A fitted model's guesses for known or invented materials (not calculations).

SrLa$_{4}$Al$_{4}$HfO$_{15}$ (space group Cmmm) by ML-r2SCAN shifted to the HSE06 gap => Abbe number V$_{d}$ 45
K$_{2}$AgAsCl$_{6}$ (space group P1) by ML-r2SCAN+rVV10 shifted to the HSE06 gap => Abbe number V$_{d}$ 12
NaAgPb2F6 (space group P2/m) by ML-r2SCAN shifted to the HSE06 gap + spin-orbit coupling => Abbe number V$_{d}$ 34
Nd$_{6}$CeO$_{12}$ (space group R$\bar{3}$) by ML-r2SCAN shifted to the HSE06 gap => Abbe number V$_{d}$ 9
ordered Cs$_{0.5}$Rb$_{0.5}$B$_{4}$O$_{6}$F (space group P321) by ML-r2SCAN shifted to the HSE06 gap => Abbe number V$_{d}$ 87
Sn$_{3}$(PO$_{4}$)$_{2}$ (space group C2/c) by ML-r2SCAN shifted to the HSE06 gap + spin-orbit coupling => Abbe number V$_{d}$ 21
LiVMoO6 (space group R3) by ML-r2SCAN+rVV10 shifted to the HSE06 gap => Abbe number V$_{d}$ 15
KRbLaB$_{8}$O$_{13}$F$_{3}$ (space group P1) by ML-r2SCAN shifted to the HSE06 gap => Abbe number V$_{d}$ 86
Cr$_{20}$H$_{18}$I$_{4}$GeO$_{6}$ (space group P$\bar{1}$) by ML-r2SCAN+rVV10 shifted to the HSE06 gap => Abbe number V$_{d}$ 7
Cs$_{3}$BiBr$_{6}$ (space group P4$_{2}$/m) by ML-r2SCAN+rVV10 shifted to the HSE06 gap => Abbe number V$_{d}$ 18
Y$_{3}$RhO$_{6}$ (space group R$\bar{3}$) by ML-r2SCAN shifted to the HSE06 gap => Abbe number V$_{d}$ 29
ordered K$_{2}$Zr$_{0.5}$Ti$_{0.5}$O$_{3}$ (space group C2) by ML-r2SCAN shifted to the HSE06 gap => Abbe number V$_{d}$ 32
Ba$_{2}$CuMgB$_{2}$F$_{14}$ (space group P2$_{1}$) by ML-r2SCAN shifted to the HSE06 gap => Abbe number V$_{d}$ 122
ordered Cs$_{0.75}$Rb$_{0.25}$LiZnSe$_{2}$ (space group Pca2$_{1}$) by ML-r2SCAN+rVV10 shifted to the HSE06 gap => Abbe number V$_{d}$ 14
TlOH (space group P21) by ML-r2SCAN+rVV10 shifted to the HSE06 gap => Abbe number V$_{d}$ 9
CaTiGe$_{2}$O$_{7}$ (space group C2) by ML-r2SCAN shifted to the HSE06 gap => Abbe number V$_{d}$ 31